Surrogate-model predictions

[ML-estimated r²SCAN+rVV10] Pm-3m FeRh(111) on Fm-3m Pb(100): ideal work of separation (W_sep) = 2.37 J/m^2
[ML-estimated r²SCAN+rVV10] cubic Rb2Te (111)/monoclinic SrBi2O4 (100) interface: ideal work of separation (W_sep) = 0.19 J/m^2